Ni7P (#225) by ML-r2SCAN meta-GGA (remark: without LO-TO splitting) => highest zone-center phonon frequency 361 cm⁻¹
MgSnP2 (#122) by ML-r²SCANh (remark: without LO-TO splitting) => highest zone-center phonon frequency 367 cm⁻¹
Pd13Te3 (Fd-3m) by ML-r2SCAN meta-GGA (remark: without LO-TO splitting) => highest zone-center phonon frequency 202 cm⁻¹
LaRuGe2 (#11) by ML-r2SCAN meta-GGA (remark: without LO-TO splitting) => highest zone-center phonon frequency 265 cm⁻¹
beta-V3S by ML-r2SCAN meta-GGA (remark: without LO-TO splitting) => highest zone-center phonon frequency 446 cm⁻¹
Sr3PN (Pnma) by ML-r²SCAN+rVV10 (remark: without LO-TO splitting) => highest zone-center phonon frequency 430 cm⁻¹
manganese(II) chloride (MnCl2) (#166) by ML-r²SCAN+U+rVV10 (remark: without LO-TO splitting) => highest zone-center phonon frequency 261 cm⁻¹
TiPb2O6 (#136) by ML-r²SCANh (remark: without LO-TO splitting) => highest zone-center phonon frequency 729 cm⁻¹
SiPOF5 (P21/m) by ML-r²SCAN+rVV10 (remark: without LO-TO splitting) => highest zone-center phonon frequency 1196 cm⁻¹
Y6MgGaSn4 (P-3m1) by ML-r2SCAN meta-GGA (remark: without LO-TO splitting) => highest zone-center phonon frequency 212 cm⁻¹
CaCo2(AsO4)2 (#2) by ML-r²SCAN+U (remark: without LO-TO splitting) => highest zone-center phonon frequency 891 cm⁻¹
KAlGeO4 (#159) by ML-r2SCAN meta-GGA (remark: without LO-TO splitting) => highest zone-center phonon frequency 986 cm⁻¹
K2BaBr4F2 (P-1) by ML-r²SCAN+rVV10 (remark: without LO-TO splitting) => highest zone-center phonon frequency 314 cm⁻¹
Ba3Ti6O7(CN2)2N4 (P1) by ML-PBE0 (remark: without LO-TO splitting) => highest zone-center phonon frequency 2302 cm⁻¹
LuCuO3 (#33) by ML-r2SCAN meta-GGA (remark: without LO-TO splitting) => highest zone-center phonon frequency 684 cm⁻¹
strontium hexaboride (SrB6) (#63) by ML-r2SCAN meta-GGA (remark: without LO-TO splitting) => highest zone-center phonon frequency 1182 cm⁻¹